None of the values below was calculated or measured; each is a machine-learned estimate of what the named method would yield. Some random noise has been added.

Checked the ML-estimated r²SCAN+rVV10 work of separation (relaxed, with the impurity staying on whichever surface gives the lower energy) for a film of Bi (0001) on WO3 (-101) with S at 1.83 monolayer coverage at the interface (remark: this method failed a lab check: a work of adhesion's change between two substrates) and got about 0.4 J m⁻².
What does ML-estimated r2SCAN meta-GGA give for the separation energy per unit area (after relaxation, impurity kept on the side that minimizes the energy) of a film of Fe (110) on NaCl (110) with Cl at 0.17 monolayer coverage at the interface (remark: not checked against measurements)? about 0.13 J m⁻².
Method: ML-estimated r2SCAN meta-GGA; property: interfacial work of separation (both surfaces relaxed, impurity retained by the one that binds it more strongly); structure: Au (111) deposited over O at 1/2 monolayer coverage on TiO2-terminated SrTiO3 (001) (remark: not checked against measurements); value: 0.8 J m⁻².
Turning to Sr2TiO4 (001) coated with Rh (111), with a sheet density of 1.2e15 H atoms per cm² at the boundary (remark: not checked against measurements), the ML-estimated r2SCAN meta-GGA relaxed work of separation amounts to 0.6 J m⁻².
Within the ML-estimated r2SCAN meta-GGA approximation, the relaxed separation work for the Ru (0001)/MgGa2O4 (001) interface after the addition of 2.9e14 C atoms per square centimetre (remark: not checked against measurements) takes the value 0.7 J m⁻².
As for Li2O (111) coated with Sn (100), with O at a coverage of 0.58 ML at the boundary (remark: not checked against measurements), the relaxed work of adhesion with ML-estimated r2SCAN meta-GGA comes out at 0.6 J m⁻².
If ML-estimated r2SCAN meta-GGA is used for Cr (110) deposited over F at 8.0 atoms per nm² on baddeleyite-type HfO2 (-111) (remark: not checked against measurements), the resulting work of separation (relaxed separated slabs minus the joined interface, per unit area, with the impurity on its preferred side) is 0.81 J m⁻².
In the case of Ta (110) in contact with Al-terminated Ti2AlN (0001) across an interface containing 2.6 S atoms per square nanometre (remark: this method has passed no lab check, and failed one on pairs that react), the relaxed separation work (lower of the values for leaving the impurity on the film or on the substrate) from ML-estimated r²SCAN+rVV10 is 2.8 J m⁻².
Note on an interface holding B at a dose of 1.0e15 cm^-2 between TiN (001) and C-terminated W2C (110) (remark: not checked against measurements): interfacial work of separation (both surfaces relaxed, impurity retained by the one that binds it more strongly) with ML-estimated r2SCAN meta-GGA is about 1.3 J m⁻².
For the Al3Sc (111)/HfSi (210) interface after the addition of 1.9 atoms of F per square nanometre (remark: not checked against measurements), the ML-estimated r2SCAN meta-GGA impurity-modified work of separation is about 1.83 J m⁻².
Question: For an overlayer of Tl (0001) on LiTaO3 (10-10) with 1.1e15 atoms/cm² of O at the buried interface (remark: not checked against measurements), what is the relaxed separation work (lower of the values for leaving the impurity on the film or on the substrate) in ML-estimated r2SCAN meta-GGA? Answer: 0.1 J m⁻².
